Q: What does ML-r2SCAN with HSE06 band edges give for TiN on GaN(000-1) (remark: this method failed a lab check)?
A: The electron barrier is 0.3 eV.

Task: estimate the ML-r2SCAN+rVV10 result for Si–Ge–B–O glass (18.2 at.% Si, 13.2 at.% Ge, 2.4 at.% B and 66.3 at.% O) (remark: a learned potential made the glass).
Answer: Young's modulus 54 GPa

Q: What does ML-DFT-HSE06 give for Sr6As2PN (space group P-1, no. 2)?
A: The predicted band gap is 1.3 eV.

Task: estimate the ML-r2SCAN+rVV10 result for NaCu2AsO4 (space group P-42c).
Answer: predicted band gap 0.3 eV

Task: estimate the ML-r2SCAN+rVV10 with HSE06 band edges result for Mg(In) in chalcopyrite silver indium telluride (remark: further charges may be stable).
Answer: transition level above valence band (+1/0) 0.0 eV

Q: What does an ML model of a dielectric-dependent hybrid+SOC give for a SrSnO3/LaScO3 heterostructure, pseudomorphic on Ba0.5Pb0.5Hf0.25Sn0.75O3(001) (remark: this method failed a lab check)?
A: The electron barrier from the first layer into the second is 2.6 eV.

Q: What does ML-r2SCAN+U give for CoGaAlO4 (space group P4122) (remark: without LO-TO splitting)?
A: The highest zone-center phonon frequency is 750 cm-1.

Task: estimate the ML-r2SCAN+U result for FeO(SO4) (space group Pnma, no. 62).
Answer: predicted band gap 0.3 eV

Q: What does an ML model of a dielectric-dependent hybrid+SOC give for LaScO3/KTaO3 on SrTiO3(001) (remark: this method failed a lab check)?
A: The electron barrier from the first layer into the second is -2.7 eV.

Q: What does ML-r2SCAN+rVV10 give for a (001)-oriented BaZrO surface (space group I4/mmm, no. 139)?
A: The surface energy is 0.3 J/m2.

Q: What does ML-DFT-r2SCAN give for CaC2O4N4H6 (space group Fddd, no. 70)?
A: The mean electron effective mass is 1.2 m_e.

Task: estimate the ML-r2SCAN+rVV10 result for a (201)-oriented Ag3RhCl8 surface (space group C222, no. 21).
Answer: work function 6.5 eV

Task: estimate the ML-r2SCAN+rVV10 result for LiAgF2 (space group Cmcm, no. 63).
Answer: mean electron effective mass 0.6 m_e

Q: What does ML-r2SCAN+rVV10 give for CuGeSbTe (space group P3m1)?
A: The formation energy is 0.0 eV/atom.

Task: estimate the ML-r2SCAN with HSE06 band edges result for O(i) in CaTe(GaO3)2 (space group R-3, no. 148) (remark: further charges may be stable).
Answer: transition level above valence band (0/-1) 1.3 eV

Q: What does ML-r2SCAN+rVV10 with HSE06 band edges give for BaAgSb(10-12)/zinc-blende BN(110)?
A: The valence offset (film less substrate) is 3.9 eV.

Task: estimate the ML-DFT-r2SCAN result for SrCa2LaRh (space group P4/mmm, no. 123).
Answer: shear modulus 16 GPa

Q: What does ML-r2SCAN+rVV10 give for TaSbSeS glass (atomic ratio Ta:Sb:Se:S = 6:26:36:32) (remark: a learned potential made the glass)?
A: The Young's modulus is 20 GPa.

Task: estimate the ML-DFT-r2SCAN result for a (111)-oriented O2Al3Si surface (space group Pn-3m, no. 224).
Answer: work function 4.1 eV

Q: What does ML-DFT-r2SCAN give for Al–Si–O–N glass (30.8 at.% Al, 10.8 at.% Si, 39.1 at.% O and 19.2 at.% N) (remark: a learned potential made the glass)?
A: The predicted gap with tail states is 3.3 eV.

Q: What does ML-DFT-HSE06 give for AcNiReO6 (space group P4/mmm)?
A: The formation energy is -2.1 eV/atom.

Task: estimate the ML-DFT-r2SCAN result for a (101)-oriented Y3SbO7 surface (space group P-1, no. 2).
Answer: adsorption energy of H by r2SCAN -0.5 eV

Q: What does ML-r2SCAN with HSE06 band edges give for Ru2B3 on In2AsP(001) (remark: this method failed a lab check)?
A: The electron barrier is -0.1 eV.

Q: What does ML-DFT-r2SCAN give for KGaPH (space group P3m1) (remark: without LO-TO splitting)?
A: The highest zone-center phonon frequency is 1658 cm-1.